ML estimates for real and hypothetical materials.

With ML-DFT-r2SCAN, we obtain for PtPd2Mn2 [Immm, #71] an ω_p of 3.5 eV. Calculations on the Ba0.5Pb0.5Hf0.5Sn0.5O3/CaHfO3 heterojunction, coherently strained to (001)-oriented SrTiO3 with an ML model of a dielectric-dependent hybrid + SOC (remark: this method failed a lab check) yield a conduction-band offset (second layer minus the first layer) of 1.9 eV.